formula & theory & remark & result \\
\hline
non-crystalline Ga$_{0.1}$Sb$_{0.15}$Se$_{0.75}$ & ML-HSE06 hybrid DFT & a learned potential made the glass & predicted bandgap without tail states 1.57 eV \\
non-crystalline Si$_{0.63}$La$_{0.25}$Sr$_{0.12}$O$_{1.75}$ & ML-r2SCAN meta-GGA & a learned potential made the glass & predicted energy gap including band tails 4.51 eV \\
amorphous GeSiSbSe (atomic ratio Ge:Si:Sb:Se = 42:11:5:42) & ML-HSE06 hybrid DFT & a learned potential made the glass & predicted bandgap without tail states 1.71 eV \\
amorphous Al56Si39Mg5 oxide & ML-r2SCAN meta-GGA & a learned potential made the glass & predicted energy gap including band tails 4.39 eV \\